Approximate values from a learned model for known or invented materials:

Calculations on Y₂MnNiAl₄ (space group Amm2) with ML-DFT (r2SCAN) yield a plasma frequency of 2.7 eV.
With ML-DFT (r2SCAN), we obtain for Y8Zr3SSe4 (space group R-3m) a plasma frequency of 1.9 eV.
Calculations on Cs2MgAl4Ag4 (space group R-3m) with ML-DFT (r2SCAN) yield a plasma frequency of 3.1 eV.
With ML-DFT (r2SCAN), we obtain for Co₅SnSi (space group P4/mmm) a plasma frequency of 4.1 eV.
Calculations on TaTcB (space group Cmcm) with ML-DFT (r2SCAN) yield a plasma frequency of 4.9 eV.
Calculations on Y₂Ru₂Rh (space group Cmce) with ML-DFT (r2SCAN) yield a plasma frequency of 3.6 eV.
With ML-r2SCAN+rVV10, we obtain for La₃Ti₂Se₇ (space group C2/m) a plasma frequency of 1.1 eV.
Calculations on Sr2Rh3Ge (space group Pmm2) with ML-DFT (r2SCAN) yield a plasma frequency of 3.5 eV.
With ML-DFT (r2SCAN), we obtain for Tb₅Ga₂Sb₂ (space group Cmce) a plasma frequency of 1.4 eV.
With ML-r2SCAN+rVV10, we obtain for Ho₄SbTe₃ (space group Cmmm) a plasma frequency of 4.4 eV.
With ML-DFT (r2SCAN), we obtain for YZn6Ga5Cu2Re2 (space group P4/nmm) a plasma frequency of 3.6 eV.
Calculations on InMo₂AuN₄ (space group Immm) with ML-r2SCAN+rVV10 yield a plasma frequency of 3.3 eV.
Calculations on Cu₃NiO₄ (space group I4̄2m) with ML-DFT (r2SCAN) yield a plasma frequency of 1.6 eV.
Calculations on Pu₂AlSi₂ (space group P4/mbm) with ML-DFT (r2SCAN) yield a plasma frequency of 1.6 eV.
Calculations on V6RuIr (space group Amm2) with ML-r2SCAN, from the Fermi surface yield a mean plasma frequency of 4.8 eV.
Calculations on Ru₂NbO₆ (space group C2/m) with ML-DFT (r2SCAN) yield a plasma frequency of 1.5 eV.
Calculations on ZnGa₃PdRu₂ (space group P6₃) with ML-DFT (r2SCAN) yield a plasma frequency of 3.9 eV.
With ML-DFT (r2SCAN), we obtain for Zn₃Co₂Ni₃Pt₃Rh (space group P3m1) a plasma frequency of 4.9 eV.
Calculations on Mn₂Ca₃La (space group Cmmm) with ML-DFT (r2SCAN) yield a plasma frequency of 1.9 eV.
Calculations on Er5GeS5 (space group C2/m) with ML-DFT (r2SCAN) yield a plasma frequency of 3.1 eV.
Calculations on YRuAl (space group Pnma) with ML-DFT (r2SCAN) yield a plasma frequency of 3.3 eV.
Calculations on Ag5Bi2Te6 (space group P-31m) with ML-DFT (r2SCAN) yield a plasma frequency of 2.7 eV.
With ML-DFT (r2SCAN), we obtain for Mg₂MnPd₆ (space group P4₂/mnm) a plasma frequency of 4.2 eV.
Calculations on Pd₁₂CuZn₃ (space group P4/mmm) with ML-DFT (r2SCAN) yield a plasma frequency of 5.2 eV.
With ML-DFT (r2SCAN), we obtain for NiAu₆Bi (space group P4/mmm) a plasma frequency of 4.6 eV.
Calculations on Zn₆IrPt (space group R3) with ML-DFT (r2SCAN) yield a plasma frequency of 4.8 eV.
With ML-DFT (r2SCAN), we obtain for ZnGe5P2 (space group P-4m2) a plasma frequency of 1.0 eV.
Calculations on Ti₃Ru₄Zn (space group Pmm2) with ML-DFT (r2SCAN) yield a plasma frequency of 4.2 eV.
With ML-r2SCAN+rVV10, we obtain for Sc₂Ag₃Sb₃ (space group Amm2) a plasma frequency of 2.4 eV.
Calculations on Mg₃In₄Ga₂ (space group C2/c) with ML-DFT (r2SCAN) yield a plasma frequency of 5.9 eV.
With ML-DFT (r2SCAN), we obtain for SrCa4Al5Sn (space group P-6m2) a plasma frequency of 2.7 eV.
With ML-r2SCAN+rVV10, we obtain for TaPtTe₃ (space group P2₁/c) a plasma frequency of 1.7 eV.